Estimates, from a fitted model

# ML-estimated band gap [eV]; ML-estimated atomic volume [Å³]; ML-estimated tensile modulus [GPa]; ML-estimated heat of formation [eV/atom]
Sr5V3O12Cl0.4Br0.6 is 3.74, 16.02, 80, -3.05
EuH1.84F0.16 is 1.74, 14.08, 70, -0.98
Lu2Sb2Te3S3 is 0.69, 27.6, 49, -1.01
Be0.4Cd0.6S is 3.28, 19.93, 75, -0.90
NaGaS2O8 (space group No. 12) is 6.63, 11.82, 75, -1.84
RbHg4P3 (space group No. 123) is 0.90, 25.2, 33, -0.13
S0.85Se0.15 is 2.41, 25.9, 17, -0.02
Ni3Bi6S10I is 0.68, 22.8, 54, -0.38
BaZnSb2 (space group No. 139) is 0.29, 30.1, 64, -0.70
Zn0.7Cu0.3O is 2.24, 11.02, 120, -1.48
VO1.69Se0.31 is 0.65, 11.96, 110, -2.25
DyLiTe2 (space group No. 113) is 1.63, 28.7, 51, -1.45
Ba2GeSe2S2 (space group No. 11) is 2.68, 28.9, 42, -1.66
Ge0.8Fe0.2Te is 0.48, 25.5, 64, -0.17
Ca2O3 is 4.77, 13.24, 140, -2.68
Y2Li2TiN4 is 2.31, 12.20, 200, -1.49
Li6NdAlPt3O12 is 2.34, 10.19, 130, -1.97
SmScO2.94S0.06 (space group No. 62) is 5.21, 12.83, 210, -3.88
ErV2BiTe8 (space group No. 141) is 0.10, 29.0, 44, -0.51
Tl10Zn2Ta4S13 is 1.99, 25.4, 28, -0.73
PbTe0.8Se0.2 is 0.24, 32.3, 61, -0.38
GdCuTeO (space group P4/nmm) is 2.16, 18.83, 79, -1.97
K0.85Cs0.15CuSe4 is 1.37, 26.9, 27, -0.46
Zn0.07In0.96Te0.04As0.93 is 0.58, 27.8, 68, -0.28